Estimated by a model fitted to DFT

calcium fluoride (CaF2) (space group Fm-3m), Y–vacancy pair moving on the Ca sublattice, fluorite-type, singly negative / surrogate r2SCAN meta-GGA / migration barrier 2.34 eV
hafnium oxide (HfO2) (space group Pca2_1), substitutional W impurity at the Hf site adjacent to a substitutional B impurity at the Hf site / ML-predicted HSE06 hybrid DFT (remark: shallow levels aren't counted) / transition level ε(5−/6−) measured down from the CBM 0.32 eV
titanium dioxide (TiO2) (space group I4_1/amd), diffusion of interstitial As, anatase, singly positive / ML-predicted HSE06 hybrid DFT / migration barrier 1.12 eV
ordered Hf0.5Zr0.5O2 (space group Pc), substitutional N impurity at the O site adjacent to a substitutional B impurity at the Zr site, an ordered alloy / ML-HSE06 hybrid DFT (remark: shallow levels aren't counted) / transition level ε(2+/+) measured from the VBM 2.41 eV
diamond cubic Si (space group Fd-3m), Mg on Si's site next to interstitial H / ML-estimated HSE06 hybrid DFT / binding energy Eb (positive if bound) for Mg_Si^{×} + H_i^{•} ⇌ (Mg_Si-H_i)^{•} 1.27 eV
α-quartz germanium dioxide, K in an interstitial position adjacent to Cr in an interstitial position / ML-HSE06 hybrid DFT / binding energy Eb (positive if bound) for neutral pair from neutral constituents 1.42 eV
alpha-quartz SiO2 (space group P3221), interstitial Be next to interstitial Si / ML-predicted HSE06 hybrid DFT (remark: shallow levels aren't counted) / transition level ε(2+/+) measured from the VBM 3.11 eV
nickel monosilicide (NiSi) (space group Pnma), In–vacancy pair moving on the Ni sublattice, orthorhombic / ML-predicted r2SCAN meta-GGA / migration barrier 2.59 eV
hafnium silicate (HfSiO4) (space group I4_1/amd), diffusion of interstitial Mn, zircon-type, doubly positive / ML-predicted r2SCAN meta-GGA / migration barrier 0.43 eV
beryllium oxide (BeO) (space group P6_3mc), P–vacancy pair moving on the O sublattice, wurtzite, triply positive / ML-r2SCAN meta-GGA / migration barrier 2.76 eV
α-alumina (space group R-3c), substitutional Fe impurity at the Al site adjacent to a substitutional C impurity at the Al site / ML-HSE06 hybrid DFT (remark: shallow levels aren't counted) / transition level ε(0/−) measured from the VBM 4.96 eV
ZrN (space group Fm-3m), Hf migration by the vacancy mechanism, rock-salt, on N's site, paired with a vacancy of N / ML-predicted r2SCAN meta-GGA / migration barrier 3.74 eV
wurtzite zinc oxide, Mn in an interstitial position adjacent to a substitutional Sn impurity at the Zn site / estimated HSE06 hybrid DFT / binding energy Eb (positive if bound) for Sn_Zn^{••} + Mn_i^{•} ⇌ (Sn_Zn-Mn_i)^{•••} -0.94 eV
w-aluminum nitride, N-site vacancy adjacent to a substitutional Mo impurity at the Al site / ML-predicted HSE06 hybrid DFT / binding energy Eb (positive if bound) for Mo_Al^{•} + V_N^{•} ⇌ (Mo_Al-V_N)^{••} 0.31 eV
monoclinic zirconia (space group P2_1/c), Na in an interstitial position adjacent to a substitutional Ta impurity at the Zr site / ML-HSE06 hybrid DFT (remark: shallow levels aren't counted) / transition level ε(2+/+) measured from the VBM 4.34 eV
Si2N2O (space group Cmc21), Hf migration by the interstitial mechanism, orthorhombic, charge +4 / surrogate r2SCAN meta-GGA / migration barrier 1.51 eV
4H-silicon carbide (space group P6_3mc), substitutional Sc impurity at the Si site adjacent to a substitutional F impurity at the Si site / ML-estimated HSE06 hybrid DFT (remark: shallow levels aren't counted) / transition level ε(−/2−) measured from the VBM 2.56 eV
tantalum nitride (TaN) (space group P-6m2), P–vacancy pair moving on the Ta sublattice, WC-type / ML-r2SCAN meta-GGA / migration barrier 3.94 eV
InGaZnO4 (space group P2/m), Li on Ga's site next to Ti on In's site, an ordered alloy / surrogate HSE06 hybrid DFT / binding energy Eb (positive if bound) for EF at midgap 0.81 eV
diamond-cubic germanium, Si at a substitutional site adjacent to In at a substitutional site / surrogate HSE06 hybrid DFT / binding energy Eb (positive if bound) for neutral pair from neutral constituents 0 eV
bixbyite indium oxide (space group Ia-3), substitutional Ca impurity at the In site adjacent to a substitutional As impurity at the O site / estimated HSE06 hybrid DFT / binding energy Eb (positive if bound) for EF at midgap 2.47 eV
rhombohedral LaAlO3 (space group R-3c), C on O's site next to a vacancy of O / surrogate HSE06 hybrid DFT (remark: shallow levels aren't counted) / transition level ε(4+/2+) measured from the VBM 2.37 eV
cubic yttrium oxide (space group Ia-3), substitutional Sc impurity at the Y site adjacent to a substitutional Mo impurity at the Y site / estimated HSE06 hybrid DFT / binding energy Eb (positive if bound) for neutral pair from neutral constituents 0.13 eV
CuAu-I ordered InGaAs2 (space group P-4m2), Li on Ga's site next to Li on In's site, an ordered alloy / estimated HSE06 hybrid DFT (remark: shallow levels aren't counted) / transition level ε(0/−) measured from the VBM 0.23 eV
BN (space group F-43m), F on N's site next to W on B's site / ML-predicted HSE06 hybrid DFT / binding energy Eb (positive if bound) for F_N^{••} + W_B^{•} ⇌ (F_N-W_B)^{•••} -0.54 eV
β-silicon nitride, Be in an interstitial position adjacent to a substitutional O impurity at the N site / surrogate HSE06 hybrid DFT / binding energy Eb (positive if bound) for O_N′ + Be_i^{×} ⇌ (O_N-Be_i)′ 1.81 eV
aluminum arsenide (AlAs) (space group F-43m), diffusion of interstitial Ca, zinc-blende, doubly positive / ML-estimated r2SCAN meta-GGA / migration barrier 1.56 eV
hexagonal La2O3 (space group P-3m1), Ti on La's site next to Zn on La's site / ML-HSE06 hybrid DFT (remark: shallow levels aren't counted) / transition level ε(+/0) measured down from the CBM 4.51 eV
cubic diamond (carbon), Bi at a substitutional site adjacent to Au at a substitutional site / ML-estimated HSE06 hybrid DFT (remark: shallow levels aren't counted) / transition level ε(0/−) measured from the VBM 2.84 eV
wurtzite GaN (space group P63mc), C on Ga's site next to Zr on Ga's site / ML-HSE06 hybrid DFT (remark: shallow levels aren't counted) / transition level ε(2+/+) measured down from the CBM 0.53 eV
antiferrodistortive strontium titanate, substitutional Mn impurity at the Ti site adjacent to a substitutional Ga impurity at the O site / ML-predicted HSE06 hybrid DFT / binding energy Eb (positive if bound) for neutral pair from neutral constituents 1.65 eV
2H-molybdenum disulfide, substitutional W impurity at the Mo site adjacent to a substitutional Li impurity at the Mo site / surrogate HSE06 hybrid DFT / binding energy Eb (positive if bound) for Li_Mo′′′ + W_Mo^{×} ⇌ (Li_Mo-W_Mo)′′′ -0.09 eV